Estimated by a model fitted to DFT

| Formula | Method | Remark | Work of separation [J m⁻²] |
|---|---|---|---|
| B2 NdCd(110)/orthorhombic Nb<sub>2</sub>C(100) interface | surrogate r²SCAN+rVV10 | - | 2.88 |
| tetragonal Ir<sub>3</sub>Si(110)/orthorhombic Bi<sub>2</sub>GeO<sub>5</sub>(100) interface | surrogate r²SCAN+rVV10 | this method failed a lab check: work of separation | 2.82 |
| NiAl(110) on top of NiSi(011) | surrogate r²SCAN+rVV10 | this method has passed no lab check, and failed one on pairs that react | 2.96 |
| orthorhombic Hf<sub>3</sub>AlN(010)/zircon-type HfSiO<sub>4</sub>(101) interface | surrogate r²SCAN+rVV10 | this method failed a lab check: work of separation | 2.11 |
| PbFCl-type LaSF(001)/cubic RbI(100) interface | surrogate r²SCAN+rVV10 | - | 0.21 |
| Cr(110) on top of Ti-terminated Ti<sub>5</sub>Si<sub>3</sub>(10−11) | surrogate r²SCAN+rVV10 | this method has passed no lab check, and failed one on pairs that react | 3.65 |
| hexagonal NbAu<sub>2</sub>(11-20)/tetragonal BiOCl(001) interface | surrogate r²SCAN+rVV10 | this method failed a lab check: work of separation | 0.67 |
| hexagonal MgB<sub>2</sub>(10-11)/orthorhombic CuSe<sub>2</sub>(010) interface | surrogate r²SCAN+rVV10 | - | 1.8 |